Machine-learning estimates, not calculations

1. β-Ga2O3, rhenium replacing a gallium atom paired with interstitial carbon: ML-estimated HSE06 (remark: shallow levels aren't counted) transition level above valence band (+4/+3) 1.53 eV